{"compound": "monoclinic ordered Ba0.75Sr0.25Cu2Te2", "space_group": "Pm", "method": "ML-DD-RSH-CAM with spin-orbit coupling", "predicted energy gap [eV]": 1.3}
{"compound": "monoclinic rubidium cobalt iridium sulfide RbCoIrS3", "space_group": "P21/m", "method": "ML-DFT-HSE06", "predicted energy gap [eV]": 2.1}
{"compound": "orthorhombic strontium cobalt lead oxide Sr4Co6Pb2O15", "space_group": "Pnma", "method": "ML-DFT-HSE06", "predicted energy gap [eV]": 2.2}
{"compound": "AgCd2GaTe4", "space_group": "I-42m", "method": "ML-G0W0 with spin-orbit coupling", "predicted energy gap [eV]": 1.3}